Estimated by a model fitted to DFT

P4/mmm CoPt(001) on C2/c BiO2(111) by ML-estimated r²SCAN+rVV10 (remark: this method failed a lab check: work of separation) -> ideal work of separation 3.51 J/m²
Pnma TiSi(001) on Fd-3m Bi2Ir2O7(111) by ML-estimated r²SCAN+rVV10 -> ideal work of separation 3.27 J/m²